Within ML-r²SCAN, Ti6AgH6Au (Ibam, no. 72) is found to have a fraction of incident sunlight absorbed by an opaque specimen of 42.6 %.

Within ML-r²SCAN, SrLa2Ag6 (P6/mmm, no. 191) is found to have a fraction of incident sunlight absorbed by an opaque specimen of 34.1 %.

Sc3CuNiSn2 (P4_2/nnm, no. 134) was studied in ML-r²SCAN, where its fraction of incident sunlight absorbed by an opaque specimen equals 47.3 %.

Ba4InSn2Sb6 (P4mm, no. 99) was studied in ML-r2SCAN+rVV10, where its fraction of incident sunlight absorbed by an opaque specimen equals 56.7 %.

Sc8Zn3Ga14Ni (P4/mmm, no. 123) was studied in ML-r²SCAN, where its fraction of incident sunlight absorbed by an opaque specimen equals 38.5 %.

Within ML-r²SCAN, TiGa2Ag4Ru (I4/mmm, no. 139) is found to have a fraction of incident sunlight absorbed by an opaque specimen of 40.3 %.

Within ML-r²SCAN, Ca3La3In4Co4Si8Ni8 (P2/m, no. 10) is found to have a fraction of incident sunlight absorbed by an opaque specimen of 46.0 %.

Within ML-r²SCAN, ThV2H4 (I4_1/a, no. 88) is found to have a fraction of incident sunlight absorbed by an opaque specimen of 44.8 %.